Rough figures, taken from calculations and perturbed at random

[approximate HSE06] monoclinic hafnium oxide (No. 14), C_O-Va_O complex: binding energy (positive if they attract) (C_O(-2) + v_O(+2) → C_O–v_O(0)) = 2.5 eV